Estimates, from a fitted model

Columns: ML-estimated refractive index; ML-estimated forbidden gap [electron volts]
Cs0.1Rb0.9Br | 1.6 6.9
K4W5S17 | 2.5 2.0
Ca2SrSi2O7 | 1.7 6.8
BaAs2O6 (C2/m) | 1.8 5.0
Rb2CuBr4H4O2 | 1.7 2.6
Sr3Ca2As3ClO12 | 1.7 5.2
AlGd3O6 | 1.9 6.0
SrK3HP2O8 | 1.6 7.2
Hg0.75Zn0.252Te0.97Sb0.028 | 3.2 0.29
Sn4Cu3CaO12 | 2.2 2.4
K0.6AlTl0.4O2 | 1.8 4.3
Zn2TeI2O3 | 2.1 3.5
SCl6 | 1.9 3.3
InTlO2 | 2.5 2.4
Pb0.516Cd0.398Sr0.0765Ca0.0085F2 | 1.7 5.6
Ag2O7P2Pt | 1.9 2.8
TlHg3Sb2Cl2.25I0.75 (Pbcm, No. 57) | 2.9 1.7
CsY(MoO4)2 | 1.8 3.8
CuBa2KF7 | 1.5 3.8
Sr3N2 | 2.6 1.0
ScLiGe2O6 (C2/c, No. 15) | 1.8 5.5
Cr2CaCs2F10 | 1.5 4.1
BP0.35N0.65 | 2.5 3.0
AuO4V (C2/c) | 2.3 1.9